Compound, Theory, Remark, Gate electrode EWF [eV]
Ti₃La/amorphous HfO₂, ML-r²SCAN, a learned potential made the glass; this method failed a lab check, 3.32
W₃Ag/amorphous ZrO₂, ML-r²SCAN, a learned potential made the glass; this method failed a lab check, 4.01
crystalline AgHf on amorphous HfO2, ML-r²SCAN, a learned potential made the glass; this method failed a lab check, 3.56
"crystalline NiZr/amorphous HfO₂, with 2 O/nm² at the interface", ML-r²SCAN, a learned potential made the glass; this method failed a lab check, 3.68
Ru₃Tc/amorphous ZrO₂, ML-r²SCAN, a learned potential made the glass; this method failed a lab check, 4.40
FeSi/amorphous Al₂O₃, ML-r²SCAN, a learned potential made the glass; this method failed a lab check, 4.22
Al3Ta on amorphous SiO2, ML-r²SCAN, a learned potential made the glass; this method failed a lab check, 3.98
Pb₃Sn/amorphous HfO₂, ML-r²SCAN, a learned potential made the glass; this method failed a lab check, 4.17